Rough figures, taken from calculations and perturbed at random.

With approximate r2SCAN, the solute–vacancy pair binding energy (negative = repulsive) for Ru migration by the vacancy mechanism in Al (Fm-3m, fcc, on Al's site, paired with a vacancy of Al) is 0.0 eV.
Applied to the Ga₃Ba–amorphous silica interface (remark: a learned potential made the glass; doubtful), approximate r²SCAN with HSE06 band edges gives the EF − Ev at the interface as about 6.3 eV.
Note on Mo₃B₂(100) [P4/mbm] deposited on 6H silicon carbide (101̄0) (remark: this method failed a lab check: work of separation): work of separation (WoS) with approximate r²SCAN+rVV10 is about 3.66 J/m2.
The short answer is that the approximate HSE06 with spin–orbit coupling ΔSBH for electrons for the gallium dopant occupying germanium site 3, surrounded by 5 Ti, 1 Ge and 1 Si, in the film of an a-Ti₀.₅₀(Si,Ge)0.50-on-Si₀.₅Ge₀.₅ contact (sample 13) is 0.0 eV.
As for the complex formed by Ga-site B and an interstitial F atom in GaN (remark: B_Ga–F_i(+1) can rearrange into a lower defect; B_Ga–F_i can rearrange into a lower defect; the host may rearrange around B_Ga–F_i(+1)), the ε(0/+) − Ev with approximate r2SCAN comes out at about 0.2 eV.
In this work, the conduction-band offset (Mo₀.₇₅W₀.₂₅Te₂ minus PtTeS) for Mo0.75W0.25Te2 on PtTeS (remark: unreliable, as it has next to no gap) at the approximate r²SCAN+rVV10 with HSE06 band edges level is about 0.68 eV.
If approximate PBE0 is used for the complex formed by an O-on-N antisite defect and a Si vacancy in sinoite (Si₂N₂O) (remark: O_N–v_Si(-3) may not be converged; O_N–v_Si can rearrange into a lower defect), the resulting ε(3-/2-) − Ev is 3.81 eV.
With the approximate HSE06 functional, the metastable Ec − ε(+/2+) for the complex formed by P-site O and P-site Se in InP works out to about 0.54 eV.
Evaluating the transfer energy from bulk Si to bulk Si₀.₅Ge₀.₅ for Sb in place of Ge or Si at the interface of Si0.5Ge0.5 on Si(111) (1.95×10¹⁴ per cm²) (remark: the alloy is an ordered stand-in) with approximate r2SCAN gives about -0.02 eV.
[approximate r2SCAN] The upper bound to the energy barrier for migration in three dimensions for Snᵢ migration in YF₃ (Pnma, orthorhombic, q = 0) is about 1.62 eV.
In approximate HSE06, the binding energy (neutral defects, energy released on pairing) associated with the complex formed by an O vacancy and an O vacancy in anatase TiO₂ (I4₁/amd) is -0.03 eV.
This section concerns the magnesium/zinc telluride (110) contact (remark: this method failed a lab check: a barrier's change between two contacts on one III–V crystal; this method failed a lab check: a barrier's change between two nitrides or other such compounds on Si or Ge), whose Ec − EF at the interface in approximate r²SCAN with HSE06 band edges is 0.78 eV.
[approximate r²SCAN+rVV10 with HSE06 band edges] The valence-band offset (TaRuSb minus Ba₂BiSbO₆) for F-43m TaRuSb(110) on R-3 Ba2BiSbO6(10-14) is 1.68 eV.
Modelling Mn migration by the vacancy mechanism in Au (Fm-3m, fcc, on Au's site, paired with a vacancy of Au) with approximate r2SCAN, one finds that the monovacancy formation energy is about 0.30 eV.
